Task: estimate the ML-r2SCAN+rVV10 shifted to the HSE06 gap result for C7H7ClN2 [Cc].
Answer: direct optical absorption onset E_onset at 1 μm⁻¹ 4.09 eV

Q: What does ML-r2SCAN give for SrCu4Ga [Cmmm, no. 65]?
A: The T_Debye is 303 K.

Q: What does ML-HSE06 give for Er4CrOS6 [Pmn21]?
A: The reflectivity below the band gap is 0.190.

Q: What does ML-r2SCAN+rVV10 give for TeO3 (10-11) on SnS2 (0001)?
A: The shortest interfacial contact distance is 1.75 Å.